Approximate values from a learned model for real and hypothetical materials

Ba2 Ge4 Hf1 Mg1 S11 (Pc) was studied in ML-r2SCAN, where its hole mass equals 2.31 m_e.
Ga1 H1 Rb1 Sb1 (P2_1) was studied in ML-r2SCAN+rVV10, where its hole mass equals 0.53 m_e.
Mg5O(PO4)3 (P63/m) was studied in ML-r2SCAN, where its hole mass equals 10.4 m_e.
Within ML-r2SCAN+rVV10, KSrP (P-43m) is found to have a hole mass of 2.58 m_e.
As3 Hf1 Na5 (P2_1/c) was studied in ML-r2SCAN, where its hole mass equals 1.42 m_e.
Within ML-r2SCAN+U+rVV10, Cl8 Ga2 Pa1 (C2/c) is found to have a hole mass of 46 m_e.
Within ML-r2SCAN+rVV10, As4 H6 O7 Se14 (P2_1) is found to have a hole mass of 4.0 m_e.
Within ML-r2SCAN, In14 O24 W1 (I4/m) is found to have a hole mass of 9.3 m_e.